# Estimates from a network trained on simulations

crystal; theory; remark; electron barrier [eV]
monolayer ZrS3 on WSi2(110); ML-r2SCAN+rVV10 with HSE06 band edges; this method failed a lab check; 0.10
1L-WSe2/Cu3Au(111) interface; ML-r2SCAN+rVV10 with HSE06 band edges; this method failed a lab check; 0.73